Learned estimates of DFT results for real and hypothetical materials

Calculations on Th3Rh4 (R-3) with ML-r2SCAN yield an estimated Eg (with SOC) of 0.00 eV.
With ML-HSE06, we obtain for LiSi2N3 (Cmc21) an estimated Eg (with SOC) of 6.61 eV.
With ML-r2SCAN, we obtain for W3Ti4 (I4/mmm) an estimated Eg (with SOC) of 0.00 eV.
Calculations on GaPuSbO6 (P-31c) with ML-r2SCAN+U yield an estimated Eg (with SOC) of 1.39 eV.